Estimated by a model fitted to DFT

{"formula": "PtGe2 (110) [Pnnm] grown on ScAuSn (100) [F-43m]", "xc": "ML-r2SCAN+rVV10", "remark": "this method failed a lab check: work of separation", "work of separation [J/m²]": 1.8}
{"formula": "LuNiSb (100) [F-43m] grown on LaCuOS (001) [P4/nmm]", "xc": "ML-r2SCAN+rVV10", "work of separation [J/m²]": 1.8}
{"formula": "Cd (10-11) [P63/mmc] grown on TbHg (110) [Pm-3m]", "xc": "ML-r2SCAN+rVV10", "work of separation [J/m²]": 1.7}
{"formula": "V3Si (100) [Pm-3n] grown on PtCoO2 (0001) [R-3m]", "xc": "ML-r2SCAN+rVV10", "work of separation [J/m²]": 6.6}
{"formula": "P63/mmc Tb(10-11) on Cmmm Nb5B6(010)", "xc": "ML-r2SCAN+rVV10", "work of separation [J/m²]": 3.5}
{"formula": "Mo3B2 (100) [P4/mbm] grown on PtGeSe (010) [Pca21]", "xc": "ML-r2SCAN+rVV10", "remark": "this method failed a lab check: work of separation", "work of separation [J/m²]": 2.6}
{"formula": "Nb4N5 (100) [I4/m] grown on Ti5Se4 (110) [I4/m]", "xc": "ML-r2SCAN+rVV10", "work of separation [J/m²]": 1.7}
{"formula": "MgB2 (10-11) [P6/mmm] grown on Al5C3N (0001) [P63/mmc]", "xc": "ML-r2SCAN+rVV10", "remark": "this method failed a lab check: work of separation", "work of separation [J/m²]": 1.5}
{"formula": "AuZn (110) [Pm-3m] grown on ThGe (100) [Fm-3m]", "xc": "ML-r2SCAN+rVV10", "work of separation [J/m²]": 1.9}
{"formula": "Ti (10-11) [P63/mmc] grown on LaRhO3 (110) [Pnma]", "xc": "ML-r2SCAN+rVV10", "remark": "this method failed a lab check: work of separation", "work of separation [J/m²]": 5.6}
{"formula": "P-6m2 MoC(11-20) on P-31c Ti6O(10-10)", "xc": "ML-r2SCAN+rVV10", "work of separation [J/m²]": 5.4}
{"formula": "Nb2GaC (0001) [P63/mmc] grown on RuAl (100) [Pm-3m]", "xc": "ML-r2SCAN+rVV10", "work of separation [J/m²]": 6.1}